Estimates for ideal, clean interfaces

compound	theory	remark	W_sep [J/m²]
ThRh3(111)/hexagonal cobalt(0001)	estimated r²SCAN+rVV10	-	3.74
nickel monosilicide (001)/thorium monophosphide (100)	estimated r²SCAN+rVV10	-	2.09
tungsten(110) coating on vanadium disilicide (0001)	estimated r²SCAN+rVV10	this method has passed no lab check, and failed one on pairs that react	5.36
Fm-3m HfC(100) on Pnma IrSi(011)	estimated r²SCAN+rVV10	-	2.41
bismuth ruthenate (110)/TiRu(110)	estimated r²SCAN+rVV10	-	4.12
I4/mcm Hf2Si(211) on Fm-3m Rh(111)	estimated r²SCAN+rVV10	-	5.22
Pmmn RuB2(110) on Fm-3m VN(100)	estimated r²SCAN+rVV10	-	1.97
scandium nitride (100)/magnesium tantalate (100)	estimated r²SCAN+rVV10	-	0.75
Pt6Si5(001)/TaRu(110)	estimated r²SCAN+rVV10	-	4.37
palladium diantimonide (100)/silver(100)	estimated r²SCAN+rVV10	-	1.54
palladium thiophosphate (0001)/Ge2As2Te5(0001)	estimated r²SCAN+rVV10	-	0.15
R-3m Sb(0001) on P63/mmc V2AlC(0001)	estimated r²SCAN+rVV10	-	2.06
Im-3m V(110) on I4/mcm Nb5Ge3(110)	estimated r²SCAN+rVV10	-	4.64
Fm-3m NiO(100) on I4/mmm Ca4Sb2O(001)	estimated r²SCAN+rVV10	-	0.83
PtSb(10-11)/dizirconium silicide (101)	estimated r²SCAN+rVV10	-	3.34
I4/mmm TiGa3(101) on P42/mnm ZnF2(100)	estimated r²SCAN+rVV10	this method failed a lab check: work of separation	1.27
silicon ditelluride (0001)/rhodium silicide (111)	estimated r²SCAN+rVV10	-	2.07
ceria(111)/KErS2(0001)	estimated r²SCAN+rVV10	-	0.42
magnesium(10-11)/nickel monosilicide (111)	estimated r²SCAN+rVV10	-	2.95
TmAu(111)/hafnium diselenide (0001)	estimated r²SCAN+rVV10	this method failed a lab check: work of separation	1.39
rhodium(100)/chromium monoboride (010)	estimated r²SCAN+rVV10	-	5.33
P6/mmm YSi2(10-10) on I4/mcm Hf2Si(001)	estimated r²SCAN+rVV10	-	3.82
platinum(001) coating on WSi-ended pentatungsten trisilicide (110)	estimated r²SCAN+rVV10	this method has passed no lab check, and failed one on pairs that react	5.38
bismuth oxytelluride (101)/strontium nitride iodide (0001)	estimated r²SCAN+rVV10	-	0.21
titanium aluminum carbide 312 (0001)/Nb5N6(0001)	estimated r²SCAN+rVV10	-	2.15
copper germanide (001)/terbium(0001)	estimated r²SCAN+rVV10	-	2.93
cubic zinc sulfide (110)/neodymium nitride (100)	estimated r²SCAN+rVV10	-	0.9
Li(110) on MoO2(010) (tugarinovite structure)	estimated r²SCAN+rVV10	this method has passed no lab check, and failed one on pairs that react	2.58
TiIr3(110)/MgAg(100)	estimated r²SCAN+rVV10	-	3.64
Cr3C(001)/ZrNi3(10-10)	estimated r²SCAN+rVV10	-	5.24
platinum(111)/dinickel boride (110)	estimated r²SCAN+rVV10	-	4.2
silver(111)/trinickel phosphide (101)	estimated r²SCAN+rVV10	-	2.22